Properties predicted by machine learning for materials that may not exist (not first-principles results).

We ran an ML model of the study of a defect (r²SCAN, against HSE06's band edges) on In on Si's site in SiC (P3m1) (remark: further charges may be stable) and found that its defect formation energy (DFE) with E<sub>F</sub> at the center of the band gap, under defect-favoring growth conditions is 3.38 eV.